ML-DFT (r2SCAN) predicts that a-GeO2–TiO2 (57 mol% GeO2, 43 mol% TiO2) (remark: a learned potential made the glass) has an estimated gap with tail states of 3.28 eV. ML-r2SCAN+rVV10 predicts that the (001) Cl5SbSc surface [P-1, #2] has an ionization potential of 6.54 eV. ML-DFT (r2SCAN) gives the (110) HfO2 surface [Pbcn, #60] (from the bulk band edges) an ionization potential of 6.75 eV. ML-r2SCAN with HSE06 band edges gives Hf on Y's site in YLu3O6 [P21/m] (in the growth that favours it most) (remark: further charges may be stable) a formation energy with Fermi level in mid gap of -1.13 eV. ML-r2SCAN+rVV10 predicts that antiperovskite CInY3 has a shear modulus of 72 GPa. ML-RPBE predicts that the (211) surface of MnFe3 [Imm2] has an adsorption energy of S by RPBE of -2.24 eV. ML-DFT (r2SCAN) predicts that the crystalline Ru3Rh–amorphous hafnium oxide interface (remark: a learned potential made the glass) has a unrelaxed work of separation of 1.47 J/m². ML-HSE06 + spin-orbit coupling gives the MgTe0.75S0.25/CdTe0.3125Se0.6875 interface, pseudomorphic on InAs(110) (remark: this method failed a lab check) an electron barrier from the first layer into the second of -1.30 eV. ML-r2SCAN+rVV10 predicts that an aluminum (001) coating on berlinite-structured gallium phosphate (01−12) (remark: this method failed a lab check) has a work of separation of 0.96 J/m². ML-r2SCAN+rVV10 gives the (130) surface of BiAcO2Te [Pmmn] an ionization potential of 4.08 eV. ML-r2SCAN+rVV10 gives Cu7Te6V [R3, #146] an energy of formation of -0.10 eV per atom. ML-r2SCAN, quasi-harmonic to first order gives AlH2Hf3 [P63/mmc, #194] a mean linear thermal expansion at 300 K by r2SCAN of 8.0 10⁻⁶/K.